Estimates for ideal, clean interfaces

CaMg2As2(0001) with a Ba3As2O8(0001) overlayer by ML-estimated r2SCAN+rVV10 => W_sep 0.6 J/m²
cubic PbTiO3(110) with a VNi3(101) overlayer by ML-estimated r2SCAN+rVV10 (remark: this method failed a lab check: work of separation) => W_sep 2.99 J/m²
Pt(111) with a MoSi2(101) overlayer by ML-estimated r2SCAN+rVV10 => W_sep 4.56 J/m²
Rb2S3(010) with a TmTl(110) overlayer by ML-estimated r2SCAN+rVV10 (remark: this method failed a lab check: work of separation) => W_sep 2.09 J/m²
Na3P(10-10) with a hexagonal Si3N4(10-10) overlayer by ML-estimated r2SCAN+rVV10 => W_sep 0.97 J/m²
LiGa(111) with a LuRh2(100) overlayer by ML-estimated r2SCAN+rVV10 => W_sep 2.65 J/m²
Nb5Te4(100) with a LaCu2(0001) overlayer by ML-estimated r2SCAN+rVV10 => W_sep 1.12 J/m²
ScF3(110) with a CaGa2As2(11-20) overlayer by ML-estimated r2SCAN+rVV10 => W_sep 0.65 J/m²